Surrogate-model predictions

## diamond-cubic Ge (#227), V_Ge-Cr_i
estimated DFT-HSE06 results
binding energy (positive if they attract) (v_Ge(-1) + Cr_i(+1) → v_Ge–Cr_i(0)): 2.36 eV

## ZrSiO4 (I41/amd), Ga on Si's site next to Mg on Si's site
ML-DFT-HSE06 results
remark: shallow levels aren't counted
transition level above valence band (-2/-3): 2.04 eV

## monoclinic HfO2 (#14), In_Hf-Mn_i
ML-estimated DFT-HSE06 results
remark: shallow levels aren't counted
transition level above valence band (-1/-2): 4.67 eV

## rutile TiO2, Mg_Ti-Cr_i
ML-DFT-HSE06 results
remark: shallow levels aren't counted
transition level below conduction band (+2/+1): 3.06 eV

## bixbyite Y2O3, migration of the vanadium interstitial, q=+3
ML-DFT-HSE06 results
migration barrier: 1.99 eV

## cubic Sc2O3 (#206), Be_i-Cu_i
surrogate DFT-HSE06 results
binding energy (positive if they attract) (Fermi level at mid-gap): -0.17 eV

## monoclinic Ga2O3, W_Ga-V_O
estimated DFT-HSE06 results
remark: shallow levels aren't counted
transition level above valence band (+5/+4): 1.14 eV

## α-quartz SiO2, V_O-Li_i
ML-predicted DFT-HSE06 results
binding energy (positive if they attract) (v_O(+2) + Li_i(+1) → v_O–Li_i(+3)): -1.63 eV